Estimated by a model fitted to DFT

Crystal; Symmetry; System; Functional; Remark; Result
alpha-Al2O3; R-3c; nearest-neighbor pair of Si substituting for O and Sc on the Al site; ML-HSE06; shallow levels aren't counted; transition level below conduction band (+4/+2) 5.68 eV
rutile GeO2; -; single Ge vacancy adjacent to Na at a site normally held by Ge; ML-predicted HSE06; shallow levels aren't counted; E_C − ε(-3/-5) 1.01 eV
hafnon, HfSiO4; -; 1NN complex of Y on the Hf sublattice with a single Ni atom replacing Hf; ML-predicted HSE06; shallow levels aren't counted; transition level below conduction band (-1/-2) 5.3 eV
rutile SnO2; -; 1NN complex of the O monovacancy with a single C atom replacing Sn; ML-HSE06; shallow levels aren't counted; ε(+2/+1) measured down from the conduction band edge 0.15 eV
wurtzite AlN; P63mc; Fe_Al-H_i complex; surrogate HSE06; shallow levels aren't counted; energy of the 0/-1 transition below the conduction band bottom 1.43 eV
alpha-quartz SiO2; P3221; single C atom replacing O and one Nb atom in place of a host Si atom side by side; surrogate HSE06; shallow levels aren't counted; +4/+3 level below the conduction band minimum 7.7 eV
SiGe, ordered as zinc blende (the real alloy is random); -; Ni atom at an interstitial site beside a Ge vacancy; estimated HSE06; shallow levels aren't counted; distance of the 0/-1 level below the conduction band 0.76 eV
monoclinic HfO2; -; F substituting for O paired with interstitial Li; ML-estimated HSE06; shallow levels aren't counted; CBM-referenced depth of ε(+2/0) 0.67 eV
fluorite CeO2; -; substitutional Zn on the Ce site with Fe at a site normally held by Ce as its nearest neighbour; ML-estimated HSE06; shallow levels aren't counted; CBM-referenced depth of ε(0/-1) 2.42 eV
cubic BN; -; Ta_B-Zn_B pair; estimated HSE06; shallow levels aren't counted; 0/-1 thermodynamic level below the CBM 1.02 eV
4H-SiC; -; Ga replacing a Si atom next to a Se atom occupying a C site; surrogate HSE06; shallow levels aren't counted; distance of the 0/-1 level below the conduction band 0.14 eV
zinc-blende ZnSe; F-43m; C_i-C_i pair; estimated HSE06; shallow levels aren't counted; E_C − ε(+1/0) 1.67 eV
β-Ga2O3; -; complex of the O vacancy and the Ga interstitial at nearest-neighbour separation; ML-HSE06; shallow levels aren't counted; +1/-1 transition level relative to the CBM (downward) 0 eV
ZB GaAs; -; Ti substituting for Ga next to a H atom at an interstitial site; ML-HSE06; shallow levels aren't counted; distance of the 0/-1 level below the conduction band 0.1 eV
zircon (ZrSiO4); -; one Be atom in place of a host Si atom directly beside the Li_i defect; ML-HSE06; shallow levels aren't counted; ε(+2/+1) measured down from the conduction band edge 6.27 eV
orthorhombic Si2N2O; -; B occupying one Si site paired with a single Mo atom replacing Si at nearest-neighbour distance; ML-HSE06; shallow levels aren't counted; energy of the 0/-1 transition below the conduction band bottom 3.46 eV